Learned estimates of DFT results for materials that may not exist (not first-principles results):

Compound	Symmetry	System	Method	Remark	Result
CuAu2O4	I41/a	-	ML-r2SCAN+U and PBEsol+U	-	static dielectric constant ε_0 10.9
amorphous Nb19S81 (mass density 2.199 g cm⁻³)	-	-	ML-r2SCAN+rVV10	a learned potential made the glass	tensile modulus 29.3 GPa
Zr6Sc3Ti2NbB24	P3m1	-	ML-DFT (r2SCAN)	-	intraband plasma frequency 3.86 eV
amorphous zirconia with an OsRe metal gate	-	-	ML-DFT (r2SCAN)	a learned potential made the glass; this method failed a lab check	EWF 4.39 eV
BiZr	Pmmm, #47	-	ML-DFT (r2SCAN)	-	bulk resistivity at room temperature 31.5 μΩ cm
Co2La	Fd-3m, #227	(111)-oriented surface	ML-DFT (r2SCAN)	-	vacuum work function 2.47 eV
Na2KTlF6	Fm-3m	(110) surface	ML-r2SCAN+rVV10	-	VBM depth below vacuum 7.90 eV
lithium oxide (110) with a molybdenum(110) overlayer	-	-	ML-r2SCAN+rVV10	this method failed a lab check	work of separation 1.46 J/m2
CsN12Ti9	C2/m, #12	-	ML-r2SCAN, quasi-harmonic to first order	-	mean linear thermal expansion coefficient at 300 K from r2SCAN 9.7 10⁻⁶/K
Fe2Ga7Y3	Cmmm, #65	(041)-oriented surface	ML-DFT (r2SCAN)	-	surface energy σ 1.26 J/m2
Al2Co3PdZn4	P-4m2, #115	-	ML-DFT (r2SCAN)	-	intraband plasma frequency 3.44 eV
BaAg3Ga5	Cmcm	-	ML-DFT (r2SCAN)	-	bulk resistivity at room temperature 42.7 μΩ cm